Throughout this document, values are a machine-learned model's estimates of what the named functional would produce, not calculations or measurements. Some random noise has been added.

Result for the Pt(001)/Si2N2O(110) interface with an amount of Cl equivalent to 1/2 ML (remark: this method failed its lab check), estimated r2SCAN+rVV10 level, work of separation: 0.7 J/m^2.
For reference, the estimated HSE06 E_b (neutral pair from neutral constituents, energy cost of separating the pair) for Pd on Ge's site next to interstitial Al in zinc-blende SiGe (F-43m, an ordered alloy) is about 2.35 eV.
Evaluating the binding energy (isolated defects minus complex) for neutral pair from neutral constituents for interstitial Co next to interstitial Na in diamond-cubic Ge (Fd-3m) with estimated HSE06 gives 1.00 eV.
Within estimated HSE06, the interstitial trapping energy (energy before capture minus energy after, neutral charge states throughout) for the complex formed when the Mn_i defect joins a vacancy decorated with four P on adjacent substitutional sites in diamond cubic Si (Fd-3m) comes to 2.60 eV.
According to estimated r²SCAN, the dopant segregation energy (positive if the dopant prefers the semiconductor interior to every interface site) for the Mg-on-Si substitution sitting between the Y5Ge3 (Mn5Si3 type) film and the Si(001) surface (remark: an idealized interface) equals -3.25 eV.
The entry for the B-on-Si substitution at the interface that Si(110) forms with VNi3 (remark: an idealized interface) records the estimated r²SCAN segregation energy (final minus initial energy as the dopant leaves the semiconductor interior for the best interface site) as -0.2 eV.
For the energy of segregation (dopant at the optimal interface site minus dopant in the semiconductor) of the IrO2/Si(111) heterointerface hosting Sb occupying one Si site (remark: an idealized interface), estimated r²SCAN yields -2.2 eV.
